Properties predicted by machine learning for possibly hypothetical materials:

| formula | space group | case | theory | remark | result |
|---|---|---|---|---|---|
| C12H10CuIN6 | P-1 | - | ML-evGW0 | - | estimated bandgap energy 2.94 eV |
| CaZrO3(001)/Fe(110) interface | - | - | ML-r2SCAN+rVV10 with HSE06 band edges | - | electron barrier height 1.44 eV |
| BeSiO3 | Ibam | interstitial Cl | an ML model of the study of a defect (r2SCAN, against HSE06's band edges) | further charges may be stable | energy of formation of the defect with the Fermi energy at the gap centre, in the growth limit that favours it 3.20 eV |
| F-43m AlP(111)B on Pnma SnSe(100), fit 2 | - | - | ML-r2SCAN+rVV10 | this method failed a lab check | work of separation per unit area 0.76 J/m2 |